Neural-network predictions for possibly hypothetical materials (not calculations)

The (01-12) surface of Ag4ScP3Au8 (space group R-3m) was studied in ML-r2SCAN, where its electron work function equals 4.87 eV.
Within ML-r2SCAN with HSE06's shift, amorphous Fe71Ni29 oxide (remark: a learned potential made the glass; this method failed a lab check) is found to have a predicted optical band gap E_g from the Tauc plot of 3.73 eV.
amorphous Y35Te34La31 oxide was studied in ML-r2SCAN (remark: a learned potential made the glass), where its formation energy per atom (ΔE_f) equals -2.75 eV per atom.
Within ML-r2SCAN with hybrid band edges, amorphous Sr0.8Nb0.2O1.3 on GaN (remark: a learned potential made the glass; this method failed a lab check) is found to have a ΔE_c (insulator relative to the semiconductor) of 1.41 eV.
SiC2S (space group I-42d) was studied in ML-HSE06, where its predicted band gap equals 2.45 eV.
Within an ML model of a dielectric-dependent hybrid + SOC, the junction between PbHfO3 and KNbO3, (001) orientation, at the in-plane lattice constant of KNbO3 (remark: this method failed a lab check) is found to have a conduction band step from the first layer to the second layer of -0.89 eV.
The (101) surface of Zn3MnSe4 (space group P21/m) was studied in ML-r2SCAN, where its surface energy σ equals 0.40 J m-2.
TmSc3O6 (space group P-1) was studied in ML-r2SCAN, where its hole mass equals 2.96 mₑ.